# Surrogate-model predictions

crystal & symmetry & method & hydrostatic bulk modulus [GPa] \\
\hline
YSi2 (yttrium disilicide) & Cmce & ML-DFT (r2SCAN) & 85 \\
Be2GeON2 & I-4m2 & ML-r2SCAN+U & 209 \\
Al3S2 & R-3m & ML-DFT (r2SCAN) & 49 \\
CdAgCl4F2 & P-31c & ML-DFT (r2SCAN) & 24 \\
MgCd2WO6 & R3 & ML-r2SCAN+U & 139 \\
SrZnAgGa2 & P4/mmm & ML-DFT (r2SCAN) & 57 \\
As6H4CaN2O5 & P21/c & ML-r2SCAN+rVV10 & 22 \\
BaSrSn2Se4 & P2/m & ML-r2SCAN+rVV10 & 48 \\